* LaIr5 on SiGe(110): ML-DFT (r2SCAN) interface energy -1.3 J/m²
* Nb3Sb on H-terminated diamond(110): ML-DFT (r2SCAN) interface energy 0.6 J/m²
* ScCu$_{2}$Ga in contact with 4H-SiC(000$\bar{1}$): ML-DFT (r2SCAN) interface energy 1.1 J/m²
* ZrNi on GaSb(001): ML-DFT (r2SCAN) interface energy 0.2 J/m²
* TaB$_{2}$ in contact with CdZnTe$_{2}$(110): ML-DFT (r2SCAN) interface energy 1.3 J/m²
* ZrSi on GaN(10-10): ML-DFT (r2SCAN) interface energy 1.0 J/m²
* OsO$_{2}$ in contact with Ge(001): ML-DFT (r2SCAN) interface energy -1.1 J/m²
* VPt in contact with Si(001), with segregated H: ML-DFT (r2SCAN) interface energy 0.4 J/m²
* TaAl3 on InGaP2(110): ML-DFT (r2SCAN) interface energy 1.1 J/m²
* PdCu$_{3}$ in contact with H-terminated diamond(111): ML-DFT (r2SCAN) interface energy 0.4 J/m²
* Zr2Ag on F-terminated diamond(111): ML-DFT (r2SCAN) interface energy -4.6 J/m²
* PtGe2 on ZnO(10-10): ML-DFT (r2SCAN) interface energy 1.1 J/m²
* Pt$_{3}$Zn in contact with H-terminated diamond(110): ML-DFT (r2SCAN) interface energy 0.6 J/m²
* CuZn on Si(110): ML-DFT (r2SCAN) interface energy 1.0 J/m²
* Er$_{2}$Pt in contact with 4H-SiC(000$\bar{1}$): ML-DFT (r2SCAN) interface energy 1.3 J/m²
* Nb$_{3}$Ge in contact with Ge(110): ML-DFT (r2SCAN) interface energy 0.7 J/m²